Rough figures, taken from calculations and perturbed at random

Within approximate HSE06, a N atom occupying an O lattice site complexed with an O vacancy in m-ZrO2 is found to have an association energy (neutral defects, positive = bound) of 2.72 eV.
As on Si's site next to Ge on Si's site in α-quartz SiO2 (P3221) was studied in approximate HSE06, where its association energy (neutral defects, positive = bound) equals -0.21 eV.
A N atom occupying an O lattice site complexed with an O vacancy in wurtzite ZnO (P63mc) was studied in approximate HSE06, where its association energy (N_{O}^{-} + V_{O}^{0} -> (N_{O}-V_{O})^{-}, positive = bound) equals 0.56 eV.
Within approximate HSE06, a F atom occupying a S lattice site complexed with a Nb atom occupying a Mo lattice site in molybdenite (MoS2) (P63/mmc) is found to have an association energy (Fermi level in the middle of the gap, positive = bound) of 0.26 eV.
A Cd atom occupying a Ga lattice site complexed with a Li atom occupying a Ga lattice site in wurtzite GaN was studied in approximate HSE06 (remark: the host may rearrange around Cd_Ga–Li_Ga(0)), where its association energy (Cd_{Ga}^{0} + Li_{Ga}^{0} -> (Cd_{Ga}-Li_{Ga})^{0}, positive = bound) equals 0.39 eV.
Within approximate HSE06, Si on In's site next to a vacancy of In in zinc-blende InP (F-43m) (remark: Si_In–v_In can rearrange into a lower defect; v_In can rearrange into a lower defect) is found to have an association energy (Si_{In}^{+} + V_{In}^{3-} -> (Si_{In}-V_{In})^{2-}, positive = bound) of 0.83 eV.
Within approximate HSE06, a Ge atom occupying a Ga lattice site complexed with a Sn atom occupying a Ga lattice site in monoclinic Ga2O3 is found to have an association energy (Fermi level at the conduction band minimum, positive = bound) of -0.27 eV.
Within approximate HSE06, a C atom occupying a N lattice site complexed with an Al vacancy in wurtzite AlN (P63mc) (remark: C_N–v_Al(+2) can rearrange into a lower defect; C_N–v_Al(+2) may not be converged; C_N–v_Al can rearrange into a lower defect; v_Al can rearrange into a lower defect) is found to have an association energy (C_{N}^{+} + V_{Al}^{+} -> (C_{N}-V_{Al})^{2+}, positive = bound) of 5.75 eV.
Interstitial F next to interstitial F in InGaZnO4 (P2/m) (an ordered alloy) was studied in approximate HSE06 (remark: F_i can rearrange into a lower defect), where its association energy (F_{i}^{0} + F_{i}^{0} -> (F_{i}-F_{i})^{0}, positive = bound) equals 2.66 eV.
Within approximate HSE06, a S atom occupying an O lattice site complexed with interstitial Cu in baddeleyite-type HfO2 (remark: a level of S_O–Cu_i may be missing) is found to have an association energy (S_{O}^{2+} + Cu_{i}^{2+} -> (S_{O}-Cu_{i})^{4+}, positive = bound) of -0.44 eV.
Within approximate HSE06, O on N's site next to O on N's site in β-Si3N4 (P63/m) (remark: some electrons of O_N–O_N(-3) may be the host's own; the host may rearrange around O_N(-1)) is found to have an association energy (O_{N}^{-} + O_{N}^{-} + e⁻ -> (O_{N}-O_{N})^{3-}, positive = bound) of 0.75 eV.
An O atom occupying an As lattice site complexed with a Te atom occupying an As lattice site in zinc-blende AlAs was studied in approximate HSE06 (remark: the host may rearrange around O_As–Te_As(0)), where its association energy (O_{As}^{-} + Te_{As}^{+} -> (O_{As}-Te_{As})^{0}, positive = bound) equals 0.83 eV.